A fitted model's guesses for known or invented materials (not first-principles results)

When LiVF₆ (space group R-3) is calculated with ML-r2SCAN, the predicted band-gap energy is 3.54 eV. When Ag₃InF₆ (space group R-3) is calculated with ML-r2SCAN+rVV10, the hole eff. mass is 13.1 m_e. We ran ML-RPBE on the (010) facet of AgS₂ (space group Pnnm) and found that its RPBE adsorption energy of O is 1.77 eV. When interstitial O (Oᵢ) in C₂₃H₁₂OS₂ (space group C2) (under the most favorable growth conditions for the defect) is calculated with ML-r2SCAN with HSE06 band edges (remark: further charges may be stable), the defect formation enthalpy with the Fermi energy at midgap is 1.28 eV. We ran ML-r2SCAN+rVV10 on the zirconia (210) (polar orthorhombic hafnia structure)–aluminum (111) interface (remark: this method failed a lab check) and found that its W_sep is 1.19 J/m². We ran ML-r2SCAN+rVV10 on glassy Sn-Zr-O-N (cation ratio Sn:Zr = 71:29, N/(N+O) = 0.5) (remark: a learned potential made the glass) and found that its dens. is 6.21 g/cm³. We ran ML-r2SCAN on the Pt(Hg) alloy at 600 K and found that its ΔG_seg (bulk → GB) is -0.34 eV. We ran ML-HSE06 + SOC on the InGaSb (6.25% In)/AlGaSb (43.75% Al) interface on GaSb(110) (remark: this method failed a lab check) and found that its band offset VBM(In₀.₀₆₂₅Ga₀.₉₃₇₅Sb) − VBM(Al₀.₄₃₇₅Ga₀.₅₆₂₅Sb) is 0.21 eV. When P63/mmc Tm(0001) on R-3m GeSb2Te4(0001) is calculated with ML-r2SCAN+rVV10 with HSE06 band edges (remark: this method failed a lab check; 4f levels left out), the barrier height ΦBn is -0.03 eV. When ZrV2O7 (space group R-3) is calculated with ML-r2SCAN+U+rVV10, the static k value is 15.8. When BaBe2(BO3)2 (space group Fddd) is calculated with ML-r2SCAN (remark: without LO-TO splitting), the highest Γ-point phonon frequency is 1370 1/cm. We ran ML-r2SCAN with HSE06 band edges on a S vacancy (V_S) in NaMnPaS₄ (space group Imma) (under the most favorable growth conditions for the defect) (remark: further charges may be stable) and found that its defect formation enthalpy with the Fermi energy at midgap is 1.38 eV. We ran ML-HSE06 on K2Ba3Ag2Sb2S10 (space group C2/m) and found that its predicted band-gap energy is 2.05 eV. We ran ML-r2SCAN+rVV10 on F-43m ScPtSb(110) on R32 Ga7Te10(01-12) (remark: this method failed a lab check) and found that its W_sep is 1.17 J/m². When the indium oxide (11−20) (corundum structure)–ruthenium aluminide (110) interface is calculated with ML-r2SCAN+rVV10 (remark: this method failed a lab check), the W_sep is 2.28 J/m². We ran ML-r2SCAN+rVV10 on monolayer PtTe2 on HfSiS and found that its unrelaxed separation energy per unit area is 0.32 J/m².